Compound; Symmetry; Case; Functional; Remark; Result
In₄SeS₅; Pmmn; (111) facet; ML-r2SCAN; -; surface formation energy 0.3 J m-2
Ti₃AlN (110)/AlGaN₂ (100) [wurtzite (11-20)] interface; -; -; ML-r2SCAN+rVV10 with HSE06 band edges; this method failed a lab check; n-type Schottky barrier 1.7 eV